Estimates, from a fitted model

Columns: ML-estimated T_m [kelvins]; ML-estimated formation enthalpy [eV per atom]; ML-estimated mean atomic volume [Å³]; ML-estimated characteristic Debye temperature [kelvins]
AlSbPt, 1464 -0.71 19.84 269
Cu2Si (I4/mcm), 1080 -0.07 12.62 387
BeSnP2, 1393 -0.28 19.68 441
KLaH2N2, 868 -0.79 14.93 298
LaPrPd3, 1412 -0.86 21.5 190
HReO4, 507 -1.43 13.43 215
Eu4Bi3, 1619 -1.11 35.6 155
SiTi3, 1998 -0.52 15.87 436
Na2MgSnSe4, 1047 -1.04 25.1 203
Rb2Al3, 827 -0.07 31.7 226
BaTe4S9, 714 -0.33 27.4 180
LiZnF3, 1024 -2.86 10.26 464
K3LaCl6, 939 -2.43 32.2 195
CdMoWO6, 1479 -1.98 12.31 372
Ni2Te3Se2O14, 1094 -1.08 13.29 329
NaWBrCl6, 517 -1.12 27.2 147
ZnClI, 635 -1.07 31.8 142
CaCu, 847 -0.10 25.1 238
La3Rb15Ga2F30, 1121 -3.35 20.1 242
Rb8CeO6, 1096 -1.83 23.3 217
S2GaAu3, 930 -0.29 21.3 137
AgBrF6, 357 -0.96 15.80 171
Cs3TbI6 (Fm-3m), 1005 -1.74 51.7 97.1
CoMo2, 1878 0.01 13.85 436
LaB, 1716 -0.38 20.8 297
Ca7Ge3O13, 2135 -2.94 14.26 495
SnClBr, 506 -1.00 28.5 149
Cs3Hg7I2Br9, 595 -0.89 36.4 96.1
I2O7, 465 -0.14 14.39 275
ZrRh2, 2001 -0.68 16.00 330
BaSi3, 1277 -0.35 23.4 337
Ni3(IO4)2, 1261 -0.86 13.02 345